Rough figures, taken from calculations and perturbed at random.

Note that the approximate r2SCAN upper limit on E_mig for (1 0 0) in-plane diffusion for Fe migration by the interstitial mechanism in Ga2O3 (C2/m, β-phase, charge +3, unpaired electrons: 5) is 0.80 eV.
Result for zinc interstitial migration in hexagonal lanthanum(III) oxide (2+ charge state) (remark: The lowest form's or the saddle's largest moves, in the smaller cell and then in HSE06, add up to over 0.8 Å, so HSE06's value is less sure), approximate r2SCAN level, upper-bound estimate of the three-dimensional migration energy barrier: 1.8 eV.
Turning to lanthanum-vacancy-assisted migration of lanthanum-site indium in hexagonal lanthanum(III) oxide (3- charge state), the approximate r2SCAN upper-bound estimate of the three-dimensional migration energy barrier amounts to 1.9 eV.
System: phosphorus interstitial migration in rutile titania (5+ charge state) (remark: In r2SCAN a form with the displaced host atom further from the guest, or the host further rearranged, lies up to 0.5 eV below the lowest compact form); functional: approximate r2SCAN; upper-bound estimate of the three-dimensional migration energy barrier: 2.31 eV.
Modelling gold interstitial migration in hexagonal lanthanum(III) oxide (1- charge state) (remark: In r2SCAN a form with the displaced host atom further from the guest, or the host further rearranged, lies up to 0.2 eV below the lowest compact form) with approximate r2SCAN, one finds that the upper-bound estimate of the three-dimensional migration energy barrier is 2.29 eV.
With the approximate r2SCAN functional, the upper-bound estimate of the three-dimensional migration energy barrier for boron interstitial migration in ordered ferroelectric Hf0.5Zr0.5O2 (1- charge state) works out to about 3.1 eV.
In this work, the upper-bound estimate of the three-dimensional migration energy barrier for carbon interstitial migration in hcp cobalt metal at the approximate r2SCAN level is about 1.89 eV.
System: nickel interstitial migration in wurtzite gallium(III) nitride (2+ charge state, unpaired electrons: 2); functional: approximate r2SCAN; upper-bound estimate of the three-dimensional migration energy barrier: 1.80 eV.
Density functional theory with approximate r2SCAN puts the upper-bound estimate of the three-dimensional migration energy barrier for magnesium interstitial migration in 4H-carborundum (2+ charge state) at about 2.89 eV.
Next is Ti migration by the interstitial mechanism in La2O3 (P-3m1, hexagonal, charge +4) (remark: The lowest form's or the saddle's largest moves, in the smaller cell and then in HSE06, add up to over 0.8 Å, so HSE06's value is less sure), where approximate r2SCAN puts the upper-bound estimate of the three-dimensional migration energy barrier at about 3.0 eV.
[approximate r2SCAN] The upper-bound estimate of the three-dimensional migration energy barrier for copper interstitial migration in α-quartz germanium oxide (1+ charge state) is about 1.30 eV.
Modelling Fe migration by the interstitial mechanism in InGaZnO4 (P2/m, ordered crystalline, charge +2, unpaired electrons: 4) with approximate r2SCAN, one finds that the upper limit on E_mig for (0 0 1) in-plane diffusion is about 0.44 eV.
Modelling Be migration by the interstitial mechanism in HfO2 (P21/c, monoclinic, charge +2) with approximate r2SCAN, one finds that the upper-bound estimate of the three-dimensional migration energy barrier is about 3.22 eV.
For nickel-vacancy-assisted migration of nickel-site aluminum in orthorhombic nickel monosilicide, the upper-bound estimate of the three-dimensional migration energy barrier expected from approximate r2SCAN is about 2.82 eV.
Result for ruthenium interstitial migration in wurtzite beryllia (1+ charge state, unpaired electrons: 1), approximate r2SCAN level, upper-bound estimate of the three-dimensional migration energy barrier: about 1.3 eV.
The upper-bound estimate of the three-dimensional migration energy barrier for cobalt interstitial migration in corundum aluminium oxide (3+ charge state) (remark: At the highest saddle the closed shell isn't the lowest electronic state; If the spin changes on the way, to 4 unpaired electrons, the barrier in r2SCAN in the smaller cell could be as low as 4.15 eV; If the spin changes on the way, to 2 unpaired electrons, the barrier in r2SCAN could be as low as 3.87 eV; If the spin changes on the way, to 2 unpaired electrons, the barrier in HSE06 could be as low as 3.60 eV), according to approximate r2SCAN, is 5.32 eV.
Next is titanium-vacancy-assisted migration of titanium-site silicon in anatase titania (4- charge state), where approximate r2SCAN puts the upper-bound estimate of the three-dimensional migration energy barrier at about 3.01 eV.
